Formula  Functional  Remark  Result
K(110) on MgCO3(10−14) (calcite structure)  ML-r2SCAN+rVV10 with HSE06 band edges  -  electron injection barrier 1.08 eV
junction between InAlAs (In fraction 0.8125) and In0.875Ga0.125As0.3125P0.6875, pseudomorphic on GaSb(110)  ML-HSE06 with spin–orbit coupling  this method failed a lab check  conduction band offset ΔEc (positive if lower in In0.8125Al0.1875As) -0.04 eV